Machine-learning estimates, not calculations

Q: What does ML-HSE06 give for a tungsten atom occupying an aluminum site beside a rhenium atom occupying an aluminum site in wurtzite AlN (remark: shallow levels aren't counted)?
A: The -1/-2 level, VBM-referenced is 5.22 eV.

Q: What does ML-HSE06 give for the Cu_i defect directly beside Bi substituting for Si in diamond cubic Si?
A: The pair binding energy for a Fermi level at the valence band's top is -0.39 eV.

Task: estimate the ML-estimated HSE06 result for tantalum at a gallium site beside substitutional iron on the gallium sublattice in wurtzite GaN (P63mc).
Answer: binding energy (positive if they attract) (Fe_Ga(0) + Ta_Ga(+1) → Fe_Ga–Ta_Ga(+1)) 0.91 eV

Task: estimate the estimated HSE06 result for a nearest-neighbor pair of a Zr vacancy and Ge at a Hf site in HfZrO4 (Pc) (an ordered alloy).
Answer: binding energy (positive if they attract) (Ge_Hf(0) + v_Zr(-2) → Ge_Hf–v_Zr(-2)) 0.64 eV

Q: What does estimated HSE06 give for Sn_int^0 in rhombohedral LaAlO3?
A: The activation energy for migration is 1 eV.

Q: What does ML-estimated HSE06 give for interstitial Be paired with an extra, interstitial Cu atom in cubic diamond (C) (remark: shallow levels aren't counted)?
A: The transition level for +1/0 relative to the VBM is 3.16 eV.

Q: What does estimated HSE06 give for Fe interstitial carrying total charge +2 in ZnO (P63mc) (wurtzite)?
A: The kinetic barrier to long-range diffusion is 0.9 eV.

Q: What does surrogate HSE06 give for a complex of Nb in place of one Zn atom and Sn at a Zn site in crystalline InGaZnO4, with Ga and Zn ordered in rows?
A: The binding energy (positive if they attract) (Nb_Zn(+1) + Sn_Zn(+2) → Nb_Zn–Sn_Zn(+3)) is -0.48 eV.

Task: estimate the estimated HSE06 result for Al on La's site next to interstitial Cr in hexagonal La2O3 (P-3m1).
Answer: binding energy (positive if they attract) (Al_La(0) + Cr_i(0) → Al_La–Cr_i(0)) 0.74 eV

Q: What does surrogate HSE06 give for a complex of Hf substituting for Ga and substitutional W on the Ga sublattice in β-Ga2O3 (remark: shallow levels aren't counted)?
A: The charge transition level (+3/+2) below the conduction band minimum is 2.15 eV.

Q: What does ML-estimated r2SCAN give for the interstitial Si atom with charge -2 in ZrO2 (P21/c) (monoclinic)?
A: The kinetic barrier to long-range diffusion is 1.99 eV.

Q: What does surrogate r2SCAN give for the interstitial F atom with charge +1 in TiO2 (anatase)?
A: The hopping barrier for long-range diffusion is 1.62 eV.

Q: What does ML-estimated HSE06 give for a complex of a Hf_i interstitial and interstitial Mn in monoclinic HfO2 (remark: shallow levels aren't counted)?
A: The +2/+1 ionization level above the VBM is 3.97 eV.

Task: estimate the ML-HSE06 result for vanadium (V, which isn't a vacancy) on Si's site next to interstitial Na in 4H-SiC (P63mc).
Answer: binding energy E$_b$ (isolated defects minus complex) for $\mathrm{vanadium_{Si}}$ (q = -1) + $\mathrm{Na_{i}}$ (q = +1) → ($\mathrm{vanadium_{Si}}$–$\mathrm{Na_{i}}$) (q = 0) 0.92 eV

Task: estimate the surrogate HSE06 result for C on N's site next to Sn on B's site in cubic BN (remark: shallow levels aren't counted).
Answer: transition level below conduction band (+1/0) 5.21 eV

Task: estimate the ML-HSE06 result for the Sc_Mg-H_i complex in rock-salt MgO.
Answer: neutral-state association energy 3.23 eV